crystal & symmetry & case & functional & result \\
\hline
Ca1 Nd1 Ni1 O6 Sb1 & #7 & - & ML-r²SCAN+U & mass density 6.34 g/cm^3 \\
Ta3NiC4 & C2/m & - & ML-r²SCAN & imaginary part of the interband dielectric function at 1.5 eV 23.0 \\
Ba6LaAg4Pt4 & P4/mmm & - & ML-r²SCAN & luminous transmittance of a 10 nm thick film 40.2 % \\
Ag2 Se1 Ti1 & #119 & - & ML-r²SCAN & reflectance at 633 nm 45.4 % \\
Gd2 O2 S1 & #58 & - & ML-r²SCAN & Debye characteristic temperature from the first moment of the phonon spectrum 499 K \\
Al1 Ca1 F5 & #14 & T/K = 300 & ML-r²SCAN & wavenumber below which vibrational modes carry 90% of the heat current 362 cm⁻¹ \\
Eu3In8Cu4Ag24 & P-31m & - & ML-r²SCAN & absorption cross section per unit volume of a small sphere in water from 700 to 1350 nm 2.81 μm²/μm³ \\
C26H24N2O6 & P-1 & - & ML-r²SCAN+rVV10 & cohesive energy of the solid 5.11 eV/atom \\